Properties predicted by machine learning for real and hypothetical materials (not simulated directly).

When RuAl(110)/PdSe2 monolayer is calculated with ML-r²SCAN+rVV10, the Wad (unrelaxed) is 3.59 J m⁻².
We ran ML-r²SCAN+rVV10 on TiC(100)/arsenene monolayer and found that its Wad (unrelaxed) is 0.63 J m⁻².
We ran ML-r²SCAN+rVV10 on Pb(110)/MoSSe monolayer (S side down) and found that its Wad (unrelaxed) is 0.48 J m⁻².
When CoSi2(111)/HfSe2 monolayer is calculated with ML-r²SCAN+rVV10, the Wad (unrelaxed) is 0.53 J m⁻².
When monolayer PtSe2 on Pd(111) is calculated with ML-r²SCAN+rVV10, the Wad (unrelaxed) is 1.69 J m⁻².
When monolayer ZrS3 on Ca2N is calculated with ML-r²SCAN+rVV10, the Wad (unrelaxed) is 3.15 J m⁻².
We ran ML-r²SCAN+rVV10 on monolayer Bi2Te3 on Pd(100) and found that its Wad (unrelaxed) is 2.42 J m⁻².
We ran ML-r²SCAN+rVV10 on monolayer PtTe2 on Re(0001) and found that its Wad (unrelaxed) is 1.73 J m⁻².
We ran ML-r²SCAN+rVV10 on monolayer BiOCl on Ta(111) and found that its Wad (unrelaxed) is 0.93 J m⁻².
When Zn(0001)/InSe monolayer is calculated with ML-r²SCAN+rVV10, the Wad (unrelaxed) is 0.35 J m⁻².
We ran ML-r²SCAN+rVV10 on monolayer GeSe on PtTe and found that its Wad (unrelaxed) is 0.39 J m⁻².
We ran ML-r²SCAN+rVV10 on monolayer PtS2 on NiSi2(110) and found that its Wad (unrelaxed) is 0.51 J m⁻².
When Sb(0001)/GeSe monolayer is calculated with ML-r²SCAN+rVV10, the Wad (unrelaxed) is 0.36 J m⁻².
When Ir(111)/HfSe2 monolayer is calculated with ML-r²SCAN+rVV10, the Wad (unrelaxed) is 1.15 J m⁻².
When monolayer Sb2Te3 on Co(0001) is calculated with ML-r²SCAN+rVV10, the Wad (unrelaxed) is 1.46 J m⁻².
When Ru(10-11)/SnS monolayer is calculated with ML-r²SCAN+rVV10, the Wad (unrelaxed) is 3.18 J m⁻².
We ran ML-r²SCAN+rVV10 on TaSe2/PtSe2 monolayer and found that its Wad (unrelaxed) is 0.30 J m⁻².
When monolayer HfSe2 on Ni(111) is calculated with ML-r²SCAN+rVV10, the Wad (unrelaxed) is 1.13 J m⁻².
When HfTe2/ZrS2 monolayer is calculated with ML-r²SCAN+rVV10, the Wad (unrelaxed) is 0.23 J m⁻².
We ran ML-r²SCAN+rVV10 on monolayer WSSe (S side down) on Zn(0001) and found that its Wad (unrelaxed) is 0.45 J m⁻².
We ran ML-r²SCAN+rVV10 on monolayer WSe2 on In(001) and found that its Wad (unrelaxed) is 0.37 J m⁻².
When Ru(10-10)/TiS3 monolayer is calculated with ML-r²SCAN+rVV10, the Wad (unrelaxed) is 4.37 J m⁻².
When WSi2(110)/BiOCl monolayer is calculated with ML-r²SCAN+rVV10, the Wad (unrelaxed) is 0.50 J m⁻².
When monolayer MoSe2 on Zr(0001) is calculated with ML-r²SCAN+rVV10, the Wad (unrelaxed) is 2.21 J m⁻².